amorphous As10Ge13Si11Se66
functional: ML-HSE06
remark: a learned potential made the glass
estimated energy gap excluding band tails: 2.5 eV

K5 O5 Ta1 [C2/c], at 300 K
functional: ML-r2SCAN
isotopically pure lattice thermal conductivity: 1.2 W m-1 K-1